Values estimated by a neural network for possibly hypothetical materials

We ran ML-r²SCAN with HSE06 band edges on Pt on Sc's site in GaScS3 in Pnma (in the growth that favours it most) (remark: further charges may be stable) and found that its defect formation energy at the valence band maximum (q = +1) is -0.10 eV.
When an In dopant on a Cr site (In_Cr) in BiCrBPTe₆ in R-3 (growth conditions most conducive to defect formation) is calculated with ML-r²SCAN with HSE06 band edges (remark: further charges may be stable), the defect formation energy at the valence band maximum (q = +1) is 0.60 eV.
When O on P's site in Ba3SnP3 in P21/c (in the growth that favours it most) is calculated with ML-r²SCAN+rVV10 with HSE06 band edges (remark: further charges may be stable), the defect formation energy at the valence band maximum (q = +1) is 0.96 eV.
When the Li interstitial (Liᵢ) in BaZnTe₂O₇ in Ama2 (growth conditions most conducive to defect formation) is calculated with ML-r²SCAN with HSE06 band edges (remark: further charges may be stable), the defect formation energy at the valence band maximum (q = +1) is -1.24 eV.
We ran ML-r²SCAN+rVV10 with HSE06 band edges on the H interstitial (Hᵢ) in Cs₂Na₂Mg₃Zn₃Te₈ in P2/c (growth conditions most conducive to defect formation) (remark: further charges may be stable) and found that its defect formation energy at the valence band maximum (q = +1) is 0.79 eV.
We ran ML-r²SCAN with HSE06 band edges on the H interstitial (Hᵢ) in Hf₂ON₂ in P1 (growth conditions most conducive to defect formation) (remark: further charges may be stable) and found that its defect formation energy at the valence band maximum (q = +1) is -0.83 eV.
We ran ML-r²SCAN with HSE06 band edges on O on F's site in NiAu2F8 in P21/c (in the growth that favours it most) (remark: further charges may be stable) and found that its defect formation energy at the valence band maximum (q = +1) is 1.23 eV.
We ran ML-r²SCAN+rVV10 with HSE06 band edges on a Ho dopant on a Mg site (Ho_Mg) in MgAl₂S₄ in R-3m (growth conditions most conducive to defect formation) (remark: further charges may be stable) and found that its defect formation energy at the valence band maximum (q = +1) is -1.67 eV.
When interstitial S in Cd4Te3S in Pmm2 (in the growth that favours it most) is calculated with ML-r²SCAN+rVV10 with HSE06 band edges (remark: further charges may be stable), the defect formation energy at the valence band maximum (q = +1) is 1.59 eV.
When a vacancy on the Bi sublattice (V_Bi) in BiSc₃Se₆ in Cm (growth conditions most conducive to defect formation) is calculated with ML-r²SCAN+rVV10 with HSE06 band edges (remark: further charges may be stable), the defect formation energy at the valence band maximum (q = +1) is 1.45 eV.
When a Mn dopant on a Zn site (Mn_Zn) in Zn₂OS in I-42d (growth conditions most conducive to defect formation) is calculated with ML-r²SCAN with HSE06 band edges (remark: further charges may be stable), the defect formation energy at the valence band maximum (q = +1) is -0.71 eV.
When Ni on Cd's site in Cd3BeTe4 in I-42m (in the growth that favours it most) is calculated with ML-r²SCAN+rVV10 with HSE06 band edges (remark: further charges may be stable), the defect formation energy at the valence band maximum (q = +1) is 1.00 eV.
We ran ML-r²SCAN+rVV10 with HSE06 band edges on a Si dopant on an Al site (Si_Al) in CdAlSbS in R3m (growth conditions most conducive to defect formation) (remark: further charges may be stable) and found that its defect formation energy at the valence band maximum (q = +1) is 0.18 eV.
When a La dopant on a Sr site (La_Sr) in Sr₂CaBN₃ in P4/mmm (growth conditions most conducive to defect formation) is calculated with ML-r²SCAN with HSE06 band edges (remark: further charges may be stable), the defect formation energy at the valence band maximum (q = +1) is -1.01 eV.
When a Si dopant on a vanadium site (Si_V) in Ag₂VO₂(AsO₄) in P-1 (growth conditions most conducive to defect formation) is calculated with ML-r²SCAN with HSE06 band edges (remark: further charges may be stable), the defect formation energy at the valence band maximum (q = +1) is 2.36 eV.
We ran ML-r²SCAN with HSE06 band edges on interstitial H in Zn4P6ON12 in I-43m (in the growth that favours it most) (remark: further charges may be stable) and found that its defect formation energy at the valence band maximum (q = +1) is -1.09 eV.